Properties predicted by machine learning for real and hypothetical materials

[ML-r²SCAN+rVV10] CsScPo2 (R-3m): hole mass = 0.4 m_e
[ML-DFT-r2SCAN] orthorhombic P2 Sr2 Zn1 (#36): hole mass = 0.5 m_e
[ML-r²SCAN+rVV10] triclinic H14 Ir4 N8 O6 Sr1 (#2): hole mass = 4 m_e
[ML-r²SCAN+rVV10] C3H6K2F10O4 (P1): hole mass = 32 m_e
[ML-DFT-r2SCAN] monoclinic Bi2 S6 Si2 (#7): hole mass = 1.5 m_e
[ML-r²SCAN+rVV10] monoclinic Ag1 Ba1 O3 Y1 (#14): hole mass = 2.4 m_e
[ML-r²SCAN+rVV10] Al2Sn14H10N5O14F3 (C2/c): hole mass = 4 m_e
[ML-DFT-r2SCAN] monoclinic Cu2 S1 Te2 Zr1 (#12): hole mass = 0.4 m_e